The following values are all machine-learning estimates of the named functional's results, rather than calculations or measurements. Some random noise has been added.

Estimated relaxed adhesion energy (work per area to split the interface, minimized over which surface keeps the impurity) for the interface between Tl(0001) and B-ended CuAl2-type W2B(001) containing C at a coverage of 0.25 ML (remark: this method has passed no lab check, and failed one on pairs that react) (estimated r2SCAN+rVV10): 1.19 J/m2.
Based on estimated r2SCAN, the best-site segregation energy (interface minus semiconductor interior) for interstitial B at the Sn/Si(001) interface (remark: an idealized interface) is estimated at -2.18 eV.
Estimated r2SCAN relaxed separation work for a layer of Na(110) on a substrate of Ru-ended caesium chloride-type RuSi(111) with Cl at a coverage of 1/3 ML sandwiched between them (remark: not checked against measurements): 1.3 J/m2.
The estimated HSE06 result for the defect-pair binding energy of a defect pair in Ge with the O_i defect next to an interstitial Ti atom (remark: all defects neutral) is about 1.4 eV.
